ML estimates for real and hypothetical materials:

With ML-r2SCAN, we obtain for Ta3Hf on amorphous HfSiO4 (remark: a learned potential made the glass) a unrelaxed work of separation of 2.53 J/m².
Calculations on γ′-Cu3Al(001)/cubic CaF2(111) with ML-r2SCAN+rVV10 with HSE06 band edges (remark: this method failed a lab check) yield an electron barrier of 3.17 eV.
Calculations on CaCuAs (001) (P4/nmm, No. 129) with ML-r2SCAN yield an adsorption energy of S by r2SCAN of -1.23 eV.
Calculations on Si on the Al site (Si_Al) in In2AlF5 (C2/c, No. 15) (in the growth that favours it most) with ML-r2SCAN+rVV10 with HSE06 band edges (remark: further charges may be stable) yield a formation energy with Fermi level in mid gap of 1.06 eV.
Calculations on monolayer h-BN on VN(100) with ML-r2SCAN+rVV10 yield a unrelaxed work of separation of 0.41 J/m².
Calculations on Y3AgSiS7 (P6_3, No. 173) with ML-r2SCAN yield a hole mass of 1.42 m_e.
Calculations on face-centered cubic Ag(111)/mullite-type Bi2Al4O9(100), lattice match 2 with ML-r2SCAN+rVV10 with HSE06 band edges (remark: this method failed a lab check) yield an electron barrier of 1.87 eV.
With ML-r2SCAN on a learned potential's paths, we obtain for Rh migration by the interstitial mechanism in Ir2Rh5GeB2 (P4/mbm) (path: the easiest) a migration barrier of 0.49 eV.